Machine-learning estimates, not calculations

ML-predicted r2SCAN+rVV10 gives P63/mmc Lu(10-11) on I4/mmm In(001) a separation work of 2.45 J m⁻².

ML-predicted r2SCAN+rVV10 gives Os(0001) on top of MoB(110) (remark: this method has passed no lab check, and failed one on pairs that react) an ideal work of separation (W_sep) of 4.72 J m⁻².

ML-predicted r2SCAN+rVV10 predicts that Fm-3m InTe(111) on Fd-3m LiGa(110) has a separation work of 0.8 J m⁻².

ML-predicted r2SCAN+rVV10 predicts that LaPt2(111) [Fd-3m]/Li2O(111) [Fm-3m] (remark: this method failed a lab check: work of separation) has a separation work of 1.36 J m⁻².

ML-predicted r2SCAN+rVV10 predicts that Cmcm ZrSi2(001) on P63mc MgTe(10-10) (remark: this method failed a lab check: work of separation) has a separation work of 0.84 J m⁻².

ML-predicted r2SCAN+rVV10 predicts that Im-3m Ta(110) on Fm-3m MgO(100) (remark: this method failed a lab check: work of separation) has a separation work of 0.9 J m⁻².

ML-predicted r2SCAN+rVV10 predicts that ThP(100) [Fm-3m]/Ba5Ta4O15(0001) [P-3m1] (remark: this method failed a lab check: work of separation) has a separation work of 0.62 J m⁻².

ML-predicted r2SCAN+rVV10 predicts that Ta2AlC(0001) [P63/mmc]/GaSe(0001) [P-6m2] (remark: this method failed a lab check: work of separation) has a separation work of 1.51 J m⁻².

ML-predicted r2SCAN+rVV10 predicts that YSi2(11-20) [P6/mmm]/Dy2O2Te(102) [I4/mmm] (remark: this method failed a lab check: work of separation) has a separation work of 1.1 J m⁻².

ML-predicted r2SCAN+rVV10 predicts that Fd-3m ZrMo2(110) on P63/mmc Mo2GaC(0001) has a separation work of 4.96 J m⁻².

ML-predicted r2SCAN+rVV10 predicts that Pnma TiB(001) on Fm-3m MgO(100) (remark: this method failed a lab check: work of separation) has a separation work of 2.2 J m⁻².

ML-predicted r2SCAN+rVV10 gives LaCu2(0001) [P6/mmm]/Fe(110) [Im-3m] a separation work of 2.93 J m⁻².